Machine-learning estimates, not calculations

When a complex of chlorine at a phosphorus site and silicon in place of one indium atom in ZB InP is calculated with ML-estimated HSE06 (remark: shallow levels aren't counted), the +3/+1 level relative to the VBM is 0.6 eV.
We ran surrogate HSE06 on the Mo monovacancy next to Be at an interstitial site in bulk 2H-MoS2 (remark: shallow levels aren't counted) and found that its 0/-1 ionization level above the VBM is 0.64 eV.
We ran estimated HSE06 on interstitial K next to interstitial Ni in α-Al2O3 and found that its charge-conserving binding energy for K_i(+1) + Ni_i(+1) → K_i–Ni_i(+2) is -0.28 eV.
When a Na interstitial beside interstitial H in diamond cubic Si is calculated with ML-estimated HSE06, the binding energy (positive if they attract) (Fermi level at the conduction band's bottom) is 1 eV.
When the 1NN complex of I on the O sublattice with In substituting for Si in orthorhombic Si2N2O is calculated with ML-HSE06 (remark: shallow levels aren't counted), the +2/+1 level relative to the VBM is 0.46 eV.
We ran surrogate HSE06 on the In_Ga-Na_i pair in zinc-blende GaAs and found that its equilibrium binding energy at mid-gap is 0.04 eV.
When mobile interstitial Ti with charge +2 in SiC (3C) is calculated with ML-estimated r2SCAN, the energy barrier for diffusion (excluding formation) is 2.68 eV.
When the Ag-on-Mg substitution in the first coordination shell of substitutional Sb on the Mg site in MgO (Fm-3m) is calculated with ML-estimated HSE06 (remark: shallow levels aren't counted), the ε(+1/0) − E_V is 3.4 eV.